Task: estimate the ML-r²SCAN result for ordered Sn<sub>0.25</sub>Ge<sub>0.5</sub>Si<sub>0.25</sub> (space group I-42d).
Answer: square of the maximum thickness-mode electromechanical coupling factor 0.0 %